NiMn2(PO4)3 (C2) / ML-r²SCAN+U / elastic stiffness constant C12: 108 GPa
Ba1 Cr3 O8 (P21/m), at a temperature of 300 K / ML-r²SCAN+U / C_v-weighted anharmonic phonon linewidth as % of frequency: 3.36
Ca4 Ni1 Sc2 Ti1 (P422) / ML-r²SCAN / SOC-corrected cohesive energy: 3.20 eV per atom
Ga1 Pd5 S2 (I4/mmm) / ML-r²SCAN+rVV10 / product of electrical resistivity ρ and carrier mean free path λ: 22.1 ×10⁻¹⁶ Ω m²
F6 Mg1 Mo1 Rb1 (Imma) / ML-r²SCAN+U / T_ord (mean field): 5.4 K
Au1 La1 Sr1 Te3 (P21/m) / ML-r²SCAN+rVV10 shifted to the HSE06 gap / α_dir(589 nm): 5.0 per μm
F1 I1 O3 Te1 (P21/c) / ML-DD-r²SCANH with spin-orbit coupling / offset of the lowest direct gap above the band gap computed with DD-r²SCANH: 0.065 eV
Fr2 H1 I1 (P3m1) / ML-r²SCAN+rVV10 shifted to the HSE06 gap / energy at which direct absorption first reaches 10 per micrometre: 4.51 eV